At the ML-r²SCAN level, Ti0.7Ta0.24Si0.06O2.12 glass (remark: a learned potential made the glass) shows a static relative permittivity εr of 24.3.
At the ML-r²SCAN level, the dilute limit of Fe doping in La (P6_3/mmc) shows an enthalpy of solution from the pure element of 1.13 eV.
According to ML-r²SCAN, the (111) face of SnWNb6 (Pm-3) has a H2O adsorption energy using the regularized-restored SCAN (r²SCAN) functional of -1.04 eV.
According to ML-r²SCAN, W3V5Sr2N10 (Cmcm) has an estimated band gap Eg of 0.00 eV.
At the ML-HSE06 level, Be2SeS (R-3c) shows an estimated band gap Eg of 3.35 eV.
According to ML-r²SCAN, Sn6Co3Sc18Er2 (C2) has a ΔHf of -0.47 eV per atom.
At the ML-HSE06 level, the F_O defect in SiO2 (C2/c) (remark: further charges may be stable) shows an E(+1/0) - E_VBM of 5.05 eV.
At the ML-r²SCAN level, the (201) face of AgPd4Co (P4/mmm) shows a workfunction of 4.86 eV.